Machine-learning estimates, not calculations

{"compound": "monoclinic HfO2", "space_group": "P21/c", "system": "Cu at an interstitial site adjacent to the N interstitial", "method": "estimated HSE06", "binding energy (positive if they attract) (Cu_i(+2) + N_i(+1) → Cu_i–N_i(+3)) [eV]": -0.03}
{"compound": "4H-SiC", "system": "In_Si-V_Si complex", "method": "ML-predicted HSE06", "charge-neutral pair binding energy [eV]": 0.83}
{"compound": "argutite (GeO2)", "system": "Ag on Ge's site next to a vacancy of O", "method": "ML-estimated HSE06", "binding energy when E_F lies at mid-gap [eV]": 3.43}
{"compound": "wurtzite AlN", "space_group": "P63mc", "system": "complex of Mn on the Al site and P replacing a N atom", "method": "ML-predicted HSE06", "binding energy (positive if they attract) (Mn_Al(+1) + P_N(0) → Mn_Al–P_N(+1)) [eV]": 1.07}
{"compound": "crystalline InGaZnO4, with Ga and Zn ordered in rows", "system": "nearest-neighbour configuration of Fe on the Ga sublattice and the Be_i defect", "method": "ML-predicted HSE06", "binding energy evaluated at mid-gap [eV]": 0.08}
{"compound": "wurtzite GaN", "system": "Be on the Ga site paired with substitutional Ni on the Ga sublattice", "method": "surrogate HSE06", "binding energy (positive if they attract) (between neutral defects) [eV]": 0.47}
{"compound": "monoclinic ZrO2", "space_group": "P21/c", "system": "C on O's site next to Mo on Zr's site", "method": "ML-HSE06", "binding energy (positive if they attract) (Fermi level at the conduction band's bottom) [eV]": -0.15}
{"compound": "α-Al2O3", "system": "nearest-neighbor pair of a Si atom occupying an Al site and Cd replacing an Al atom", "method": "ML-estimated HSE06", "energy released by the reaction Cd_Al(-1) + Si_Al(-1) → Cd_Al–Si_Al(-2) [eV]": 0.07}
{"compound": "α-quartz SiO2", "system": "nearest-neighbor pair of an Y_Si substitution and Ga in place of one Si atom", "method": "ML-predicted HSE06", "fixed-charge binding energy (q = +1) [eV]": 1.43}
{"compound": "β-Si3N4", "system": "Zn atom occupying a Si site next to a Na interstitial", "method": "surrogate HSE06", "complex binding energy for total charge 0 [eV]": 1}
{"compound": "cubic In2O3", "system": "Nb atom occupying an In site paired with substitutional Y on the In sublattice", "method": "ML-HSE06", "complex binding energy for total charge +2 [eV]": 0.13}
{"compound": "silicon", "system": "S_Si substitution paired with a Mn atom at an interstitial site", "method": "estimated HSE06", "binding energy (attraction positive) for S_Si(0) + Mn_i(0) → S_Si–Mn_i(0) [eV]": 1.5}